Approximate values from a learned model for known or invented materials (not simulated directly).

crystal & space group & case & functional & remark & result \\
\hline
Ca$_2$Ag$_2$GeO$_5$ & No. 5 & - & ML-r²SCAN & - & formation energy -1.9 eV/atom \\
CuAlTe$_2$(001) on In$_4$Te$_3$(010) & - & - & ML-r2SCAN+rVV10 with HSE06 band edges & - & valence offset (film less substrate) -0.8 eV \\
SrBr2·6H2O & P321 & - & ML-r2SCAN+rVV10 & - & hole mass 2.6 m_e \\
Te$_{46}$Sb$_{25}$Ge$_{19}$Se$_{10}$ glass & - & - & ML-r²SCAN & a learned potential made the glass & static dielectric constant 39 \\
amorphous Al66B11Co10Mo13 & - & - & ML-r²SCAN & a learned potential made the glass & formation energy 0.0 eV/atom \\
TbAl6Ga6 & Immm & (010) surface & ML-RPBE & - & adsorption energy of OH by RPBE -0.9 eV \\
HfBaS$_3$ & No. 20 & $\mathrm{F_{S}}$ center, optimal growth conditions for forming the defect & ML-r2SCAN with HSE06 band edges & further charges may be stable & formation energy with Fermi level in mid gap -0.5 eV \\
ordered Te$_{0.5}$Se$_{1.875}$S$_{0.625}$As & No. 124 & $\mathrm{Va_{Se}}$ (q = 0) center, under selenium-rich conditions & ML-r2SCAN+rVV10 & - & formation energy 0.7 eV \\
Si$_{0.62}$Sr$_{0.28}$Ti$_{0.1}$O$_x$N$_y$ glass (N/(N+O) = 0.3) & - & - & ML-r²SCAN & a learned potential made the glass & predicted gap with tail states 2.4 eV \\
YLa$_3$Te$_2$ & No. 92 & - & ML-r²SCAN & - & predicted band gap 0.0 eV \\
CuB₂NH₂Cl homobilayer & - & - & ML-r2SCAN+rVV10 & this method failed a lab check & work of separation 0.27 J/m² \\
InP(110)–RhAs interface & - & - & ML-r²SCAN & - & interface energy 0.6 J/m² \\